formula & functional & remark & ΔE$_f$ [eV per atom] \\
\hline
As$_{61}$Ge$_8$Sb$_{13}$Te$_{18}$ glass & ML-r2SCAN+rVV10 & a learned potential made the glass & 0.1 \\
Ge$_{29}$Se$_{44}$Te$_{27}$ glass & ML-r2SCAN+rVV10 & a learned potential made the glass & -0.1 \\